These calculated values have been blurred a little, so none is exact.

Within approximate HSE06, the E_b (positive if bound) for neutral defects for a nearest-neighbor Vac_O–H_i pair in ZnO (remark: the atom fills the vacancy) comes to about 1.1 eV.
When migration of the Be interstitial in α-quartz GeO2 (q = +2) is treated with approximate r²SCAN, the upper bound on the 3D migration barrier is 1.0 eV.
Next is N in place of As or P at the interface of In0.5Ga0.5As on InP(001) (1.43×10¹⁴ per cm²), where approximate HSE06 puts the interface segregation energy with respect to a bulk-like site in In0.5Ga0.5As at about 0.0 eV.
Modelling Be3Bi on amorphous HfSiO4 (remark: a learned potential made the glass) with approximate r²SCAN, one finds that the unrelaxed work of separation is 1.26 J/m^2.
The table lists the approximate r²SCAN E_seg at the most stable site for a solid solution of thallium in tantalum at a temperature of 750 K as -0.3 eV.
If approximate r²SCAN is used for N migration by the vacancy mechanism in C (Fd-3m, diamond-cubic, on C's site, paired with a vacancy of C, charge -1, unpaired electrons: 2) (remark: If the spin changes on the way, to 0 unpaired electrons, the barrier in r2SCAN could be as low as 5.76 eV; If the spin changes on the way, to 0 unpaired electrons, the barrier in HSE06 could be as low as 6.05 eV, or lower if opposite spins part), the resulting ΔE_m for 3D migration is about 6.83 eV.
For a system consisting of interstitial Cu in α-Al2O3 (R-3c) (remark: the host may rearrange around Cu_i(-1)), the approximate r²SCAN (+1/-1) defect level above the top of the valence band is 5.6 eV.
For Ca migration by the interstitial mechanism in Al2O3 (C2/m, θ-phase, charge +2), the ΔE_m ([0 1 0] direction) at the approximate HSE06 level of theory is about 0.7 eV.
If you need the reversible work per unit area to separate the interface into two free surfaces for Pb(111) on HfSiO4(100) (zircon structure) (remark: this method failed a lab check: a work of adhesion's change between two substrates), approximate r2SCAN+rVV10 gives about 0.4 J/m^2.
For the Ge/Si0.25Ge0.75(001) heterojunction with an interfacial Ge or Si atom replaced by Mg (0.79·10¹⁴ at./cm²) (remark: the alloy is an ordered stand-in), approximate r²SCAN gives the interface segregation energy E_seg with respect to bulk Ge as about 0.1 eV.
The conduction band lineup (In0.5625Al0.4375As0.8125Sb0.1875 measured from GaSb) that approximate HSE06 with spin–orbit coupling assigns to the GaSb–In0.5625Al0.4375As0.8125Sb0.1875 heterointerface on GaSb(001) is -0.37 eV.
